# Neural-network predictions (not calculations)

When Rh4In5Zn2Al4Er3 (C222) is calculated with ML-r²SCAN, the interband ε2 (2 eV) is 18.3.
We ran ML-r²SCAN on MgGaNiFe (Pmmm) and found that its interband ε2 (3 eV) is 11.6.
When Ca3AlN (Pm-3m) is calculated with ML-r²SCAN, the reflectance (dip in reflectance) is 18.5 %.
When AlPd4 (I4/m) is calculated with ML-r²SCAN, the Poisson ratio is 0.376.
We ran ML-r²SCAN on Li2MnCO7P (P2_1/m) and found that its Young's modulus is 80 GPa.
We ran ML-r²SCAN+rVV10 on Ga0.42Sn0.4Mg0.18O1.61 glass (remark: a learned potential made the glass) and found that its mean coordination of the cations is 5.21.
We ran ML-r²SCAN+U on MoNiBr6 (R-3) and found that its mean field temperature is 114 K.
We ran ML-r²SCAN on HfTiZn2Cu2Al2 (P-4m2) and found that its longitudinal sound speed is 5.31 km/s.
When Cu2TlSeO6 (C2/c) is calculated with ML-r²SCAN, the cohesive energy is 3.62 eV/atom.
When BaSi6Se10S3 (C2/c) is calculated with ML-r²SCAN+rVV10, the hole density of states mass is 3.56 m_e.
When TlCs (P6_3/mmc) is calculated with ML-r²SCAN, the reflectance (550 nm) is 42.3 %.
When LaZrOxNy glass (La:Zr = 81:19, O:N = 76:24) is calculated with ML-r²SCAN with HSE06's shift (remark: a learned potential made the glass; this method failed a lab check), the refractive index at 633 nm is 2.281.
When LiAgGa2S4 (Pmn21) is calculated with ML-r²SCAN shifted to the HSE06 gap, the onset of direct absorption at 10 per μm is 4.06 eV.
We ran ML-r²SCAN on Ir2RuY3 (P-3m1) and found that its interband ε2 (1 eV) is 30.6.
We ran ML-r²SCAN on Mn2Ge3O8 (C2/m) and found that its lead of parallel spins over the best other order is -13 meV per magnetic atom.
We ran ML-r²SCAN+rVV10 on W0.88Ge0.06Bi0.06O2.85 glass (remark: a learned potential made the glass) and found that its mean bond length is 1.875 Å.